{"formula": "β-AlGaO3/β-AlIn0.25Ga0.75O3 on β-Ga2O3(001)", "xc": "an ML model of a dielectric-dependent hybrid with spin–orbit coupling", "remark": "this method failed a lab check", "conduction band lineup (β-AlIn0.25Ga0.75O3 measured from β-AlGaO3) [eV]": -0.4}
{"formula": "LaSc0.75Y0.25O3/SrSnO3 on PbZr0.75Ti0.25O3(001)", "xc": "an ML model of a dielectric-dependent hybrid with spin–orbit coupling", "remark": "this method failed a lab check", "conduction band lineup (SrSnO3 measured from LaSc0.75Y0.25O3) [eV]": -2.9}
{"formula": "SrxPb1−xSnO3 (x = 0.5)–Ba0.5Sr0.5Zr0.75Sn0.25O3 heterointerface, coherently strained to (001)-oriented KTaO3", "xc": "an ML model of a dielectric-dependent hybrid with spin–orbit coupling", "remark": "this method failed a lab check", "conduction band lineup (Ba0.5Sr0.5Zr0.75Sn0.25O3 measured from Sr0.5Pb0.5SnO3) [eV]": 1.7}
{"formula": "KTaO3–La0.5Y0.5Sc0.5Lu0.5O3 heterointerface, coherently strained to (001)-oriented PbHf0.25Sn0.75O3", "xc": "an ML model of a dielectric-dependent hybrid with spin–orbit coupling", "remark": "this method failed a lab check", "conduction band lineup (La0.5Y0.5Sc0.5Lu0.5O3 measured from KTaO3) [eV]": 2.9}
{"formula": "β-(InxGa1−x)2O3 (x = 0.25)–β-AlGaO3 heterointerface, coherently strained to (−201)-oriented β-Ga2O3", "xc": "an ML model of a dielectric-dependent hybrid with spin–orbit coupling", "remark": "this method failed a lab check", "conduction band lineup (β-AlGaO3 measured from β-In0.5Ga1.5O3) [eV]": 1.0}
{"formula": "CaZrxHf1−xO3 (x = 0.5)–PbSnO3 heterointerface, coherently strained to (001)-oriented La0.5Bi0.5InO3", "xc": "an ML model of a dielectric-dependent hybrid with spin–orbit coupling", "remark": "this method failed a lab check", "conduction band lineup (PbSnO3 measured from CaZr0.5Hf0.5O3) [eV]": -2.4}
{"formula": "K0.5Ag0.5Ta0.75Nb0.25O3–LaxY1−xScO3 (x = 0.5) heterointerface, coherently strained to (001)-oriented SrTiO3", "xc": "an ML model of a dielectric-dependent hybrid with spin–orbit coupling", "remark": "this method failed a lab check", "conduction band lineup (La0.5Y0.5ScO3 measured from K0.5Ag0.5Ta0.75Nb0.25O3) [eV]": 2.9}
{"formula": "Ba0.5Pb0.5Zr0.5Sn0.5O3–SrHfO3 heterointerface, coherently strained to (001)-oriented SrZr0.5Sn0.5O3", "xc": "an ML model of a dielectric-dependent hybrid with spin–orbit coupling", "remark": "this method failed a lab check", "conduction band lineup (SrHfO3 measured from Ba0.5Pb0.5Zr0.5Sn0.5O3) [eV]": 1.2}
{"formula": "PbTiO3–BiGaO3 heterointerface, coherently strained to (001)-oriented LSAT", "xc": "an ML model of a dielectric-dependent hybrid with spin–orbit coupling", "remark": "this method failed a lab check", "conduction band lineup (BiGaO3 measured from PbTiO3) [eV]": 0.7}
{"formula": "β-(AlxGa1−x)2O3 (x = 0.25)–β-AlInxSc1−xO3 (x = 0.25) heterointerface, coherently strained to (010)-oriented β-In0.25Ga1.75O3", "xc": "an ML model of a dielectric-dependent hybrid with spin–orbit coupling", "remark": "this method failed a lab check", "conduction band lineup (β-AlIn0.25Sc0.75O3 measured from β-Al0.5Ga1.5O3) [eV]": 1.0}
{"formula": "YInO3/LaScO3 on LaSc0.5In0.5O3(001)", "xc": "an ML model of a dielectric-dependent hybrid with spin–orbit coupling", "remark": "this method failed a lab check", "conduction band lineup (LaScO3 measured from YInO3) [eV]": 1.3}
{"formula": "LaScO3–BaSnO3 heterointerface, coherently strained to (001)-oriented SrZr0.5Sn0.5O3", "xc": "an ML model of a dielectric-dependent hybrid with spin–orbit coupling", "remark": "this method failed a lab check", "conduction band lineup (BaSnO3 measured from LaScO3) [eV]": -3.5}
{"formula": "SrxPb1−xHfO3 (x = 0.5)–BaxSr1−xZrO3 (x = 0.5) heterointerface, coherently strained to (001)-oriented BaSnO3", "xc": "an ML model of a dielectric-dependent hybrid with spin–orbit coupling", "remark": "this method failed a lab check", "conduction band lineup (Ba0.5Sr0.5ZrO3 measured from Sr0.5Pb0.5HfO3) [eV]": 0.1}
{"formula": "PbSnO3–LaScO3 heterointerface, coherently strained to (001)-oriented Ba0.5Pb0.5SnO3", "xc": "an ML model of a dielectric-dependent hybrid with spin–orbit coupling", "remark": "this method failed a lab check", "conduction band lineup (LaScO3 measured from PbSnO3) [eV]": 2.6}
{"formula": "LaScO3–LaAlxSc1−xO3 (x = 0.25) heterointerface, coherently strained to (001)-oriented SrTiO3", "xc": "an ML model of a dielectric-dependent hybrid with spin–orbit coupling", "remark": "this method failed a lab check", "conduction band lineup (LaAl0.25Sc0.75O3 measured from LaScO3) [eV]": 0.0}
{"formula": "NaxAg1−xTaO3 (x = 0.5)–NaTaxSb1−xO3 (x = 0.5) heterointerface, coherently strained to (001)-oriented LaAl0.75Sc0.25O3", "xc": "an ML model of a dielectric-dependent hybrid with spin–orbit coupling", "remark": "this method failed a lab check", "conduction band lineup (NaTa0.5Sb0.5O3 measured from Na0.5Ag0.5TaO3) [eV]": 0.8}
{"formula": "BiScO3–BaZrO3 heterointerface, coherently strained to (001)-oriented BiAlO3", "xc": "an ML model of a dielectric-dependent hybrid with spin–orbit coupling", "remark": "this method failed a lab check", "conduction band lineup (BaZrO3 measured from BiScO3) [eV]": 0.3}
{"formula": "SrHfO3/Ba0.5Sr0.5TiO3 on NdGaO3(001)", "xc": "an ML model of a dielectric-dependent hybrid with spin–orbit coupling", "remark": "this method failed a lab check", "conduction band lineup (Ba0.5Sr0.5TiO3 measured from SrHfO3) [eV]": -2.3}
{"formula": "YxBi1−xInO3 (x = 0.5)–La0.5Bi0.5In0.5Lu0.5O3 heterointerface, coherently strained to (001)-oriented NaNbO3", "xc": "an ML model of a dielectric-dependent hybrid with spin–orbit coupling", "remark": "this method failed a lab check", "conduction band lineup (La0.5Bi0.5In0.5Lu0.5O3 measured from Y0.5Bi0.5InO3) [eV]": -0.3}
{"formula": "PbZrO3–KTaO3 heterointerface, coherently strained to (001)-oriented SrHf0.5Ti0.5O3", "xc": "an ML model of a dielectric-dependent hybrid with spin–orbit coupling", "remark": "this method failed a lab check", "conduction band lineup (KTaO3 measured from PbZrO3) [eV]": -0.5}
{"formula": "β-(InxGa1−x)2O3 (x = 0.125)–β-Al0.25In0.25Ga1.5O3 heterointerface, coherently strained to (−201)-oriented β-Al0.25In0.25Ga1.5O3", "xc": "an ML model of a dielectric-dependent hybrid with spin–orbit coupling", "remark": "this method failed a lab check", "conduction band lineup (β-Al0.25In0.25Ga1.5O3 measured from β-In0.25Ga1.75O3) [eV]": 0.1}
{"formula": "β-Al1.25In0.25Ga0.5O3–β-(AlxGa1−x)2O3 (x = 0.25) heterointerface, coherently strained to (010)-oriented β-Al0.25Ga1.75O3", "xc": "an ML model of a dielectric-dependent hybrid with spin–orbit coupling", "remark": "this method failed a lab check", "conduction band lineup (β-Al0.5Ga1.5O3 measured from β-Al1.25In0.25Ga0.5O3) [eV]": -0.3}
{"formula": "β-Al0.5In0.25Ga1.25O3–β-(AlxGa1−x)2O3 (x = 0.375) heterointerface, coherently strained to (−201)-oriented β-Al0.75In0.25GaO3", "xc": "an ML model of a dielectric-dependent hybrid with spin–orbit coupling", "remark": "this method failed a lab check", "conduction band lineup (β-Al0.75Ga1.25O3 measured from β-Al0.5In0.25Ga1.25O3) [eV]": 0.3}
{"formula": "NaSbO3–LaGaO3 heterointerface, coherently strained to (001)-oriented PbZr0.5Ti0.5O3", "xc": "an ML model of a dielectric-dependent hybrid with spin–orbit coupling", "remark": "this method failed a lab check", "conduction band lineup (LaGaO3 measured from NaSbO3) [eV]": 3.2}